ML estimates (not first-principles results).

| Crystal | Space group | System | Method | Remark | Result |
|---|---|---|---|---|---|
| potassium magnesium oxide (KMgO2) | P6_3/mmc, No. 194 | interstitial magnesium, in the growth limit that most favours this defect | ML-r²SCAN with HSE06 band edges | further charges may be stable | formation energy with Fermi level in mid gap 4.04 eV |
| Nb-La-Ti-O glass (cation ratio Nb:La:Ti = 51:26:23) | - | - | ML-DFT (r2SCAN) | a learned potential made the glass | static dielectric constant 24.8 |
| Ta2C (10-10) deposited on InP (110) | - | - | ML-r²SCAN+rVV10 with HSE06 band edges | this method failed a lab check | electron barrier 0.44 eV |
| barium strontium titanium oxide (BaSr3Ti4O12) | Im-3m, No. 229 | - | ML-hybrid DFT (HSE06) | - | predicted band gap 3.38 eV |